Within ML-DFT-r2SCAN, ZnMn2Zr6 in I4/m is found to have a plasma frequency of 2.3 eV. Ir2LaO4 in Pm was studied in ML-DFT-r2SCAN, where its mean linear thermal expansion at 300 K equals 6 ppm/K. Within an ML model of the study of a defect (r2SCAN, against HSE06's band edges, with one trapped carrier's self-interaction removed), a hydrogen interstitial (H_{i}) in MoCu2K2Te4 in P42/mcm (remark: further charges may be stable) is found to have a defect's formation energy in mid-gap, under the growth that favours it of 1.6 eV. Within ML-r2SCAN+rVV10 with HSE06 band edges, Al3Sc(111) deposited on Hf-terminated SrHfO3(010) (orthorhombic perovskite type) is found to have an electron barrier of 1.9 eV. ordered CdCo2Se0.75S2.25 in P1 was studied in ML-HSEsol, where its static permittivity equals 10. Within ML-r2SCAN+rVV10 with HSE06 band edges, Fm-3m SnF3(110) on F-43m ZnS(100), fit 2 is found to have a valence offset (film less substrate) of -1.3 eV. ordered ZnGe0.5Si0.5P2 in I-4 was studied in ML-DFT-r2SCAN, where its mean lattice thermal conductivity with one isotope of each element at 300 K by the Boltzmann equation in r2SCAN equals 33 W/(m K). a-Hf0.82Al0.13W0.05O1.99 was studied in ML-r2SCAN with HSE06's shift (remark: a learned potential made the glass; this method failed a lab check), where its estimated Tauc gap equals 4.6 eV.